Estimates for ideal, clean interfaces

Task: estimate the ML-predicted r2SCAN+rVV10 result for CaCrO4(101) covered by V3B2(100) (remark: this method failed a lab check: work of separation).
Answer: ideal work of separation (W_sep) 3.16 J m⁻²

Q: What does ML-predicted r2SCAN+rVV10 give for Nb3B2(111) covered by Ti2AlC(0001)?
A: The ideal work of separation (W_sep) is 4.67 J m⁻².

Task: estimate the ML-predicted r2SCAN+rVV10 result for NiB(010) covered by Pt(110).
Answer: ideal work of separation (W_sep) 4.32 J m⁻²

Q: What does ML-predicted r2SCAN+rVV10 give for P-4m2 CdZnTe2(112) [zincblende (110)] on F-43m BN(110)?
A: The ideal work of separation (W_sep) is 0.29 J m⁻².

Q: What does ML-predicted r2SCAN+rVV10 give for SrGd2O4(001) covered by BeTe(110)?
A: The ideal work of separation (W_sep) is 0.79 J m⁻².

Task: estimate the ML-predicted r2SCAN+rVV10 result for In(110) covered by Ni3S2(01-12).
Answer: ideal work of separation (W_sep) 2.11 J m⁻²

Q: What does ML-predicted r2SCAN+rVV10 give for I4/mmm Y2BiO2(001) on I-42d CuBSe2(101) (remark: this method failed a lab check: work of separation)?
A: The ideal work of separation (W_sep) is 1.93 J m⁻².

Q: What does ML-predicted r2SCAN+rVV10 give for CuCl(110) covered by HfB2(10-11) (remark: this method failed a lab check: work of separation)?
A: The ideal work of separation (W_sep) is 1.68 J m⁻².

Task: estimate the ML-predicted r2SCAN+rVV10 result for SrNb2O6(101) covered by InGaN2(010) [wurtzite (10-10)].
Answer: ideal work of separation (W_sep) 1.59 J m⁻²

Q: What does ML-predicted r2SCAN+rVV10 give for P42/mnm MoO2(001) on P-31m CdAs2O6(10-10) (remark: this method failed a lab check: work of separation)?
A: The ideal work of separation (W_sep) is 3.05 J m⁻².

Q: What does ML-predicted r2SCAN+rVV10 give for β-gallia-type Ga2O3(010) covered by Pd(111) (remark: this method failed a lab check: a work of adhesion's change between two substrates)?
A: The separation work is 1.82 J m⁻².

Task: estimate the ML-predicted r2SCAN+rVV10 result for Rh(100) covered by Ti2InN(0001).
Answer: ideal work of separation (W_sep) 6.53 J m⁻²

Q: What does ML-predicted r2SCAN+rVV10 give for Ibam Ba2ZnAs2(110) on P-3m1 AgScSe2(10-10)?
A: The ideal work of separation (W_sep) is 0.75 J m⁻².

Q: What does ML-predicted r2SCAN+rVV10 give for LiRhO2(0001) covered by MnTiO3(0001)?
A: The ideal work of separation (W_sep) is 1.57 J m⁻².

Task: estimate the ML-predicted r2SCAN+rVV10 result for BiFeO3(11-20) covered by SiGe(110).
Answer: ideal work of separation (W_sep) 2.41 J m⁻²

Q: What does ML-predicted r2SCAN+rVV10 give for P63/mmc Ru(10-10) on Cmcm ZrSi2(001)?
A: The ideal work of separation (W_sep) is 4.49 J m⁻².

Q: What does ML-predicted r2SCAN+rVV10 give for Ni2B(110) covered by cubic TaN(100)?
A: The ideal work of separation (W_sep) is 3.1 J m⁻².

Q: What does ML-predicted r2SCAN+rVV10 give for WC(10-10) covered by RuO2(100)?
A: The ideal work of separation (W_sep) is 2.38 J m⁻².

Task: estimate the ML-predicted r2SCAN+rVV10 result for Nb(110) covered by YRh2(111).
Answer: ideal work of separation (W_sep) 3.55 J m⁻²

Task: estimate the ML-predicted r2SCAN+rVV10 result for α-cristobalite-type SiO2(101) covered by CoAl(110) (remark: this method failed a lab check: a work of adhesion's change between two substrates).
Answer: separation work 0.33 J m⁻²

Q: What does ML-predicted r2SCAN+rVV10 give for NiAl(110) covered by ScNi2(110)?
A: The ideal work of separation (W_sep) is 3.76 J m⁻².

Task: estimate the ML-predicted r2SCAN+rVV10 result for Ca(001) on Li2O(110) (antifluorite structure) (remark: this method failed a lab check: a work of adhesion's change between two substrates).
Answer: separation work 0.76 J m⁻²

Task: estimate the ML-predicted r2SCAN+rVV10 result for Cmcm CrB(010) on P21/c Ag2SiS3(001) (remark: this method failed a lab check: work of separation).
Answer: ideal work of separation (W_sep) 2.07 J m⁻²

Task: estimate the ML-predicted r2SCAN+rVV10 result for Sr4As2O(001) covered by RbTmO2(0001).
Answer: ideal work of separation (W_sep) 0.27 J m⁻²